Estimated by a model fitted to DFT

crystal, case, method, result
2H-moly disulfide, In–vacancy defect pair (In(Mo)–Vac(Mo)), ML-estimated HSE06, Eb for (In(Mo)–Vac(Mo))^{0} formed from In(Mo)^{-} + Vac(Mo)^{0} + h⁺ (positive means attraction) 1.02 eV
zinc monoselenide, Ni–O defect pair (Ni(i)–O(i)), surrogate HSE06, Eb for (Ni(i)–O(i))^{0} formed from Ni(i)^{0} + O(i)^{0} (positive means attraction) 0.31 eV